# ML estimates

Q: What does ML-r2SCAN+rVV10 with HSE06 band edges give for monoclinic LuNbO4(110)/cubic LaAlO3(110)?
A: The valence offset (film less substrate) is -0.36 eV.

Q: What does ML-r2SCAN+rVV10 with HSE06 band edges give for orthorhombic LiB3O5(100)/β-Ag2MoO4(110)?
A: The valence offset (film less substrate) is -2.22 eV.